Estimated by a model fitted to DFT

ML-r²SCAN+rVV10 run on R-3c Al2O3(0001) on R-3m RbLuSe2(10-14) finished: work of separation per unit area = 1.16 J/m2
ML-r²SCAN+rVV10 run on R-3m PdCoO2(01-15) on Pnma SrCaGe(001) (remark: this method failed a lab check: work of separation) finished: work of separation per unit area = 2.37 J/m2